None of the values below was calculated or measured; each is a machine-learned estimate of what the named method would yield. Some random noise has been added.

The ML-HSE06 data give the defect binding energy (pair and separate parts all uncharged, positive means bound) for a complex of an extra Ag atom between lattice sites and the Zr_i defect at nearest-neighbour separation in SiGe as about 0.7 eV.
The ML-HSE06 interstitial detachment energy (cost of moving the added interstitial far from the cluster, all species neutral) for the defect in germanium made by adding interstitial Ti to the Bi3V cluster is 1.7 eV.
In the ML-HSE06 description of Ta at an interstitial site and Pd at an interstitial site on neighbouring sites in Ge (Fd-3m), the defect-pair binding energy (all species neutral, positive for attraction) is 1.4 eV.
With the ML-HSE06 functional, the defect-pair binding energy for the nearest-neighbour pair of one Cu atom in place of a host Si atom and the Co_Ge substitutional defect in SiGe, ordered as zinc blende (the real alloy is random) (remark: all defects neutral) works out to 0.2 eV.
Using ML-HSE06, we find that the binding energy (drop in energy from two distant neutral defects to one neutral pair) for As occupying one Ge site paired with Co at a site normally held by Si at nearest-neighbour distance in SiGe (F-43m) is 1.88 eV.
For a system consisting of the Se_Ge substitutional defect and a single N atom replacing Ge on neighbouring sites in germanium, the ML-HSE06 pair binding energy (neutral charge states, negative if unbound) is 2.01 eV.
The ML-HSE06 functional places the pair binding energy (neutral charge states, negative if unbound) for a defect pair in germanium with an interstitial Pd atom next to the Cl_i defect at 0.48 eV.
Using ML-HSE06, we find that the incremental interstitial binding energy for an interstitial W atom trapped by a cluster of three B substituted next to a vacancy in germanium (remark: all defects neutral) is 5.07 eV.
Note that the ML-HSE06 neutral binding energy (referenced to the two isolated neutral defects, positive if pairing is favoured) for Co substituting for Ge and a single Ge vacancy in adjacent positions in the SiGe (F-43m) lattice is -0.1 eV.
If you need the overall cluster binding energy (all species neutral, positive when more stable than the fully separated parts) for a single SnBi3V defect in germanium, ML-HSE06 gives 5.29 eV.
